1. gallium arsenide–In0.9375Al0.0625As0.3125P0.6875 heterointerface on a (001) GaAs substrate: ML-HSE06 + SOC predicted band gap E_g of the first layer 1.29 eV
2. Al0.125In0.875P–AlSb0.875As0.125 heterointerface on a (001) In0.75Al0.25As substrate: ML-HSE06 + SOC predicted band gap E_g of the first layer 1.37 eV
3. Ga0.5Al0.5As–Ga0.25In0.75P heterointerface on a (001) InP substrate: ML-HSE06 + SOC predicted band gap E_g of the first layer 1.42 eV
4. aluminum arsenide–Al0.625Ga0.375As0.8125P0.1875 heterointerface on a (001) GaAs substrate: ML-HSE06 + SOC predicted band gap E_g of the first layer 1.98 eV
5. Zn0.5Hg0.5Se–In0.9375Ga0.0625As0.5P0.5 heterointerface on a (110) In0.75Ga0.25As substrate: ML-HSE06 + SOC predicted band gap E_g of the first layer 0.75 eV
6. In0.1875Al0.1875Ga0.625N–Al0.75In0.25N heterointerface on a (0001) ZnO substrate: ML-HSE06 + SOC predicted band gap E_g of the first layer 2.86 eV
7. Si0.625Ge0.375/Al0.3125Ga0.6875As on GaAs(001): ML-HSE06 + SOC predicted band gap E_g of the first layer 0.84 eV
8. Ge0.1875Si0.8125–silicon heterointerface on a (001) Si0.4375Ge0.5625 substrate: ML-HSE06 + SOC predicted band gap E_g of the first layer 0.80 eV
9. Al0.0625Ga0.9375As0.3125P0.6875–aluminum phosphide heterointerface on a (001) Si substrate: ML-HSE06 + SOC predicted band gap E_g of the first layer 1.80 eV
10. GaAs0.5P0.5/In0.25Al0.75P on Si(001): ML-HSE06 + SOC predicted band gap E_g of the first layer 1.65 eV
11. Ga0.9375In0.0625As–Al0.1875Ga0.8125As0.75Sb0.25 heterointerface on a (110) InP substrate: ML-HSE06 + SOC predicted band gap E_g of the first layer 0.523 eV
12. InAs0.125P0.875/Al0.5Ga0.5Sb on InAs(001): ML-HSE06 + SOC predicted band gap E_g of the first layer 0.90 eV